Surrogate-model predictions for real and hypothetical materials (not calculations)

We ran an ML model of a dielectric-dependent hybrid with spin–orbit coupling on the interface of KNbO3 with YLuO3, strained to SrTiO3 (001) (remark: this method failed a lab check) and found that its valence band discontinuity ΔEv (positive if higher in KNbO3) is -0.45 eV. When the interface of LaScO3 with LaxBi1−xScO3 (x = 0.5), strained to YIn0.75Lu0.25O3 (001) is calculated with an ML model of a dielectric-dependent hybrid with spin–orbit coupling (remark: this method failed a lab check), the valence band discontinuity ΔEv (positive if higher in LaScO3) is -0.75 eV. When CaSnO3/K0.5Ag0.5Ta0.5Sb0.5O3 on AgTaO3(001) is calculated with an ML model of a dielectric-dependent hybrid with spin–orbit coupling (remark: this method failed a lab check), the valence band discontinuity ΔEv (positive if higher in CaSnO3) is -0.65 eV. We ran an ML model of a dielectric-dependent hybrid with spin–orbit coupling on the interface of LaxBi1−xScO3 (x = 0.5) with BaxSr1−xTiO3 (x = 0.5), strained to KTaO3 (001) (remark: this method failed a lab check) and found that its valence band discontinuity ΔEv (positive if higher in La0.5Bi0.5ScO3) is 0.64 eV. When BaSnO3/Ba0.5Pb0.5ZrO3 on Ba0.5Pb0.5SnO3(001) is calculated with an ML model of a dielectric-dependent hybrid with spin–orbit coupling (remark: this method failed a lab check), the valence band discontinuity ΔEv (positive if higher in BaSnO3) is -1.04 eV. We ran an ML model of a dielectric-dependent hybrid with spin–orbit coupling on the interface of KTaO3 with AgTaxSb1−xO3 (x = 0.25), strained to BaSnO3 (001) (remark: this method failed a lab check) and found that its valence band discontinuity ΔEv (positive if higher in KTaO3) is -0.40 eV. When the interface of PbSnO3 with LaGaO3, strained to SrHf0.75Ti0.25O3 (001) is calculated with an ML model of a dielectric-dependent hybrid with spin–orbit coupling (remark: this method failed a lab check), the valence band discontinuity ΔEv (positive if higher in PbSnO3) is 0.55 eV. We ran an ML model of a dielectric-dependent hybrid with spin–orbit coupling on the interface of NaSbO3 with Ca0.5Pb0.5Sn0.5Ti0.5O3, strained to YInO3 (001) (remark: this method failed a lab check) and found that its valence band discontinuity ΔEv (positive if higher in NaSbO3) is -1.57 eV. We ran an ML model of a dielectric-dependent hybrid with spin–orbit coupling on the interface of NaSbO3 with KTaxSb1−xO3 (x = 0.5), strained to KNb0.75Sb0.25O3 (001) (remark: this method failed a lab check) and found that its valence band discontinuity ΔEv (positive if higher in NaSbO3) is -0.05 eV. When the interface of KxAg1−xNbO3 (x = 0.5) with KTaO3, strained to NdScO3 (001) is calculated with an ML model of a dielectric-dependent hybrid with spin–orbit coupling (remark: this method failed a lab check), the valence band discontinuity ΔEv (positive if higher in K0.5Ag0.5NbO3) is 0.43 eV. When the interface of SrZrO3 with Ba0.5Ca0.5Zr0.25Hf0.75O3, strained to LaScO3 (001) is calculated with an ML model of a dielectric-dependent hybrid with spin–orbit coupling (remark: this method failed a lab check), the valence band discontinuity ΔEv (positive if higher in SrZrO3) is 0.01 eV. We ran an ML model of a dielectric-dependent hybrid with spin–orbit coupling on the interface of LaxY1−xScO3 (x = 0.5) with Ba0.5Sr0.5Zr0.5Ge0.5O3, strained to SrTiO3 (001) (remark: this method failed a lab check) and found that its valence band discontinuity ΔEv (positive if higher in La0.5Y0.5ScO3) is 0.48 eV. When the interface of BaTiO3 with SrxPb1−xHfO3 (x = 0.5), strained to SrTiO3 (001) is calculated with an ML model of a dielectric-dependent hybrid with spin–orbit coupling (remark: this method failed a lab check), the valence band discontinuity ΔEv (positive if higher in BaTiO3) is -0.58 eV. We ran an ML model of a dielectric-dependent hybrid with spin–orbit coupling on the interface of SrxPb1−xTiO3 (x = 0.5) with KxNa1−xNbO3 (x = 0.5), strained to GdScO3 (001) (remark: this method failed a lab check) and found that its valence band discontinuity ΔEv (positive if higher in Sr0.5Pb0.5TiO3) is 0.91 eV. We ran an ML model of a dielectric-dependent hybrid with spin–orbit coupling on the interface of β-In2O3 with β-(AlxGa1−x)2O3 (x = 0.125), strained to β-Al1.5In0.25Ga0.25O3 (001) (remark: this method failed a lab check) and found that its valence band discontinuity ΔEv (positive if higher in β-In2O3) is 0.53 eV. We ran an ML model of a dielectric-dependent hybrid with spin–orbit coupling on the interface of LaGaO3 with PbZrO3, strained to NdGaO3 (001) (remark: this method failed a lab check) and found that its valence band discontinuity ΔEv (positive if higher in LaGaO3) is -1.06 eV.